Within ML-DFT-r2SCAN, Cs2WSiN4 (F-43m) (remark: without LO-TO splitting) is found to have an ω_max(Γ) of 1096 1/cm.
A native Zn interstitial (Zn_i) in Zn6Cd9Se10S5 (I-4m2) (growth conditions giving the lowest defect formation energy) was studied in ML-r2SCAN with HSE06 band edges (remark: further charges may be stable), where its midgap formation energy equals 0.85 eV.
Within ML-DFT-HSE06, (Al2O3)0.479(Ta2O5)0.202(SiO2)0.319 glass (remark: a learned potential made the glass) is found to have an estimated band gap (tail states included) of 5.04 eV.
Within ML-DFT-r2SCAN, an amorphous SiO2/HfO2 gate stack with 75% La–25% Zr oxide dipole layer (remark: a learned potential made the glass; this method failed a lab check; the HfO2 is largely crystalline) is found to have a shift in threshold voltage of -0.522 V.
Within ML-r2SCAN+rVV10, amorphous La50Al28Zr22 oxide (remark: a learned potential made the glass) is found to have a ρ of 5.40 g/cm^3.
Within ML-r2SCAN+rVV10 with HSE06 band edges, a substitutional Be impurity at the B site (BeB) in Ca3MgB2Te7 (Amm2) (growth conditions giving the lowest defect formation energy) (remark: further charges may be stable) is found to have a midgap formation energy of 0.37 eV.
Within ML-DFT-r2SCAN, ScCo6Ge4Si2 (P6/mmm) is found to have an unscreened plasma frequency of 3.52 eV.
Within ML-DFT-r2SCAN, CsK2AuO2 (Pnma) is found to have an effective mass of electrons of 1.23 m0.
The (0 0 1) face of ordered Mg0.5Hg0.5S (P-4m2) was studied in ML-r2SCAN+rVV10, where its ionization potential equals 6.34 eV.
the Al0.6875In0.3125P/In0.25Ga0.75As0.0625P0.9375 heterojunction, (001) orientation, at the in-plane lattice constant of GaAs was studied in ML-HSE06 + SOC (remark: this method failed a lab check), where its conduction band offset Ec(second layer) − Ec(first layer) equals 0.24 eV.
The (0 1 0) face of ZrSi (Pnma) was studied in ML-RPBE, where its H adsorption energy (RPBE) equals -0.22 eV.
Fdd2 TiP2S6(110) on Pa-3 RuS2(100) was studied in ML-r2SCAN+rVV10 with HSE06 band edges, where its valence band offset Ev(film) − Ev(substrate) equals -0.59 eV.